Surrogate-model predictions

P63/mcm Sc5Si3(0001) on P-3m1 SiTe2(0001) by ML-predicted r²SCAN+rVV10 => W_sep 2.67 J m⁻²
MnPt(001) covered by WN(0001) by ML-predicted r²SCAN+rVV10 => W_sep 5.27 J m⁻²
Ir(110) covered by Rh2P(111) by ML-predicted r²SCAN+rVV10 => W_sep 3.79 J m⁻²
YSe(100) covered by ThN(100) by ML-predicted r²SCAN+rVV10 => W_sep 1.01 J m⁻²